ML-hybrid DFT (HSE06) predicts that CsAl5ZnH6F12 in Fmmm has an ε∞ of 2.21. ML-r2SCAN+U and HSE06 gives Mn5O16Ti3 in No. 8 an ε∞ of 6.09. ML-DFT (r2SCAN) predicts that Cu4Se4Ti in No. 121 has an ε∞ of 9.6. ML-hybrid DFT (HSE06) predicts that O16S15SeZn32 in No. 82 has an ε∞ of 4.72. ML-hybrid DFT (HSE06) gives CoCu2O4Si in No. 31 an ε∞ of 4.03. ML-hybrid DFT (HSE06) predicts that SrPdF5 in C2/m has an ε∞ of 2.77. ML-DFT (r2SCAN) gives O12Ra3Tm2Y4 in No. 44 an ε∞ of 3.95. ML-DFT (r2SCAN) gives BaSr2Pb3O9 in P1 an ε∞ of 6.41. ML-HSE06, on the structure from r2SCAN+D4 predicts that PtS2 in No. 166 has an electronic contribution to the relative permittivity at the HSE06 level of 10.2. ML-DFT (r2SCAN) predicts that O9SiTi2Y2 in No. 12 has an ε∞ of 4.40. ML-hybrid DFT (HSE06) gives BaCrF4 in No. 140 an ε∞ of 2.25. ML-HSE06, on the structure from r2SCAN+U gives Ge6O11 in No. 1 an ε∞ of 3.53. ML-DFT (r2SCAN) gives Ba5C7Mo2 in No. 2 an ε∞ of 9.4. ML-DFT (r2SCAN) gives ordered K0.5Na0.5GeBO4 in No. 8 a high-frequency dielectric constant ε∞ (r2SCAN) of 2.63. ML-hybrid DFT (HSE06) gives Ba24Sr3CuAs2O47 in P21/c an ε∞ of 3.66. ML-HSE06, on the structure from r2SCAN+U gives KFeO2 in I41/amd an ε∞ of 3.38. ML-DFT (r2SCAN) predicts that NaSSe2 in No. 13 has an ε∞ of 6.70. ML-DFT (r2SCAN) predicts that La2S5Sn in No. 55 has an ε∞ of 9.5. ML-HSE06, on the structure from r2SCAN+U predicts that AsMgMnO5 in No. 29 has an ε∞ of 3.41. ML-DFT (r2SCAN) predicts that BaNNa in No. 198 has an ε∞ of 7.06. ML-DFT (r2SCAN) predicts that AgI2Rb in No. 140 has a high-frequency dielectric constant ε∞ (r2SCAN) of 3.89. ML-r2SCANh gives HfO7SnTi2 in No. 144 an ε∞ of 5.16. ML-r2SCAN and r2SCAN+rVV10 gives Ag2GeTe4Zn in No. 2 an ε∞ of 11.7. ML-r2SCAN+U and HSE06 predicts that MgMn4Co2P2O15 in P21/c has an ε∞ of 4.39. ML-hybrid DFT (HSE06) predicts that CdS2SiTe2Tl2 in No. 5 has an ε∞ of 7.79. ML-DFT (r2SCAN) gives Al2BeN4Sn in No. 7 a high-frequency dielectric constant ε∞ (r2SCAN) of 4.91. ML-hybrid DFT (HSE06) gives AsK in No. 14 an ε∞ of 6.06. ML-hybrid DFT (HSE06) predicts that SmBi2As3O12 in P3121 has an ε∞ of 3.72. ML-DFT (r2SCAN) gives Ge2Mg3O15Ti4 in No. 5 an ε∞ of 4.30. ML-hybrid DFT (HSE06) predicts that Mg2ThO4 in P4/nmm has an ε∞ of 3.64. ML-hybrid DFT (HSE06) gives InO6Sc3 in No. 148 an ε∞ of 3.86. ML-HSE06, on the structure from r2SCAN predicts that AsO7RbV2 in No. 5 has an electronic contribution to the relative permittivity at the HSE06 level of 3.21.